Machine-learning estimates, not calculations

[estimated HSE06] monoclinic HfO2, complex of Fe at a Hf site and a Mn atom occupying a Hf site: binding energy evaluated at the host's own trapped hole's level = -0.37 eV
[surrogate r2SCAN] ZrO2 (P21/c), migration of interstitial Al, monoclinic, charge +1: migration barrier = 2.46 eV
[ML-predicted HSE06] monoclinic Ga2O3, iron in place of one gallium atom next to interstitial chromium: binding energy (positive if they attract) (Fe_Ga(-1) + Cr_i(+1) → Fe_Ga–Cr_i(0)) = 0.85 eV
[ML-HSE06] 4H-SiC, Sc replacing a Si atom beside O replacing a C atom: neutral complex dissociation energy = 3.86 eV